Estimates from a network trained on simulations for materials that may not exist (not simulated directly)

With ML-HSE06+SOC, we obtain for the junction between In0.5625Al0.4375As0.9375P0.0625 and In0.5Al0.5As0.625Sb0.375 on GaSb(001) (remark: this method failed a lab check) an electron barrier from the first layer into the second of 0.23 eV.

Calculations on the junction between Cd0.8125Mg0.1875Se0.375Te0.625 and In0.75Al0.1875Ga0.0625As0.6875Sb0.3125 on In0.375Al0.625Sb(001) with ML-HSE06+SOC (remark: this method failed a lab check) yield an electron barrier from the first layer into the second of -0.56 eV.